# Neural-network predictions for materials that may not exist (not simulated directly)

We ran ML-r2SCAN+rVV10 with HSE06 band edges on NaCl(100) covered by Zr5Te4(110) (remark: this method failed a lab check) and found that its electron barrier height is 1.83 eV. When P63/mmc NiAs(10-10) on P4/mbm KAlF4(102), fit 3 is calculated with ML-r2SCAN+rVV10 with HSE06 band edges (remark: this method failed a lab check), the electron barrier height is 4.04 eV.